Machine-learning estimates, not calculations

Q: What does ML-estimated r²SCAN+rVV10 give for a hexagonal NaO(0001)/cubic ZnGa<sub>2</sub>O<sub>4</sub>(111) junction?
A: The work of separation per unit area is 2.1 J/m².

Task: estimate the ML-estimated r²SCAN+rVV10 result for a C15 PrPt<sub>2</sub>(100)/orthorhombic perovskite NaMgF<sub>3</sub>(010) junction (remark: this method failed a lab check: work of separation).
Answer: work of separation per unit area 0.9 J/m²

Task: estimate the ML-estimated r²SCAN+rVV10 result for a C15 PrPt<sub>2</sub>(110)/rhombohedral LaAlO<sub>3</sub>(11-20) junction (remark: this method failed a lab check: work of separation).
Answer: work of separation per unit area 2 J/m²

Task: estimate the ML-estimated r²SCAN+rVV10 result for a cubic ZrC(100)/hexagonal LaBr<sub>3</sub>(11-20) junction (remark: this method failed a lab check: work of separation).
Answer: work of separation per unit area 0.5 J/m²

Q: What does ML-estimated r²SCAN+rVV10 give for C2/m Nb2Se(001) on Pnma TiB(001)?
A: The work of separation per unit area is 2.4 J/m².

Task: estimate the ML-estimated r²SCAN+rVV10 result for a Ce(001)/TiAl-terminated Ti<sub>3</sub>AlC(111) stack (remark: this method has passed no lab check, and failed one on pairs that react).
Answer: interface separation energy 2.8 J/m²

Q: What does ML-estimated r²SCAN+rVV10 give for a tetragonal TiAlN<sub>2</sub>(110) [rock salt (100)]/trigonal BaMg<sub>2</sub>P<sub>2</sub>(10-11) junction (remark: this method failed a lab check: work of separation)?
A: The work of separation per unit area is 0.7 J/m².

Q: What does ML-estimated r²SCAN+rVV10 give for a cubic TiRu(110)/cubic Ba<sub>3</sub>SnO(110) junction?
A: The work of separation per unit area is 1.6 J/m².

Task: estimate the ML-estimated r²SCAN+rVV10 result for a tetragonal MoSi<sub>2</sub>(101)/B2 TbZn(110) junction.
Answer: work of separation per unit area 3.1 J/m²

Task: estimate the ML-estimated r²SCAN+rVV10 result for a hexagonal MoS<sub>2</sub>(0001)/orthorhombic BiTaO<sub>4</sub>(010) junction.
Answer: work of separation per unit area 0.3 J/m²

Task: estimate the ML-estimated r²SCAN+rVV10 result for a hexagonal ScB<sub>2</sub>(10-11)/hexagonal Dy(10-11) junction.
Answer: work of separation per unit area 2.7 J/m²

Task: estimate the ML-estimated r²SCAN+rVV10 result for a body-centered cubic Mo(110)/cubic VN(100) junction.
Answer: work of separation per unit area 3.1 J/m²

Q: What does ML-estimated r²SCAN+rVV10 give for a Be(0001)/B-terminated TiB<sub>2</sub>(0001) stack (remark: this method has passed no lab check, and failed one on pairs that react)?
A: The interface separation energy is 4 J/m².

Task: estimate the ML-estimated r²SCAN+rVV10 result for F-43m GaP(110) on Cmce Bi2TeO6(010).
Answer: work of separation per unit area 1.4 J/m²

Task: estimate the ML-estimated r²SCAN+rVV10 result for a Re(0001)/NbB(010) stack (remark: this method has passed no lab check, and failed one on pairs that react).
Answer: interface separation energy 4.8 J/m²

Q: What does ML-estimated r²SCAN+rVV10 give for a Pb(111)/Ti<sub>2</sub>N(111) stack (remark: this method has passed no lab check, and failed one on pairs that react)?
A: The interface separation energy is 1.6 J/m².

Q: What does ML-estimated r²SCAN+rVV10 give for a tetragonal BiOI(001)/tetragonal SnF<sub>4</sub>(001) junction?
A: The work of separation per unit area is 0.2 J/m².

Q: What does ML-estimated r²SCAN+rVV10 give for P63/mmc Ti2AlC(0001) on P2/c InNbO4(010) (remark: this method failed a lab check: work of separation)?
A: The work of separation per unit area is 3.9 J/m².

Q: What does ML-estimated r²SCAN+rVV10 give for P-3m1 Nd2O2Se(0001) on R-3m KLaTe2(0001)?
A: The work of separation per unit area is 0.2 J/m².

Q: What does ML-estimated r²SCAN+rVV10 give for Fd-3m YIr2(100) on Cmcm InI(010) (remark: this method failed a lab check: work of separation)?
A: The work of separation per unit area is 2 J/m².

Q: What does ML-estimated r²SCAN+rVV10 give for P21/m Nb2Se3(10-1) on P4/mbm Mo3B2(201)?
A: The work of separation per unit area is 1.5 J/m².

Q: What does ML-estimated r²SCAN+rVV10 give for an orthorhombic BaAg<sub>2</sub>(011)/body-centered cubic Li(110) junction?
A: The work of separation per unit area is 1 J/m².

Task: estimate the ML-estimated r²SCAN+rVV10 result for a tetragonal W<sub>2</sub>B(101)/trigonal PtSe<sub>2</sub>(0001) junction.
Answer: work of separation per unit area 1.8 J/m²

Task: estimate the ML-estimated r²SCAN+rVV10 result for Pm-3m HoMg(110) on P63mc CdSe(11-20) (remark: this method failed a lab check: work of separation).
Answer: work of separation per unit area 1.7 J/m²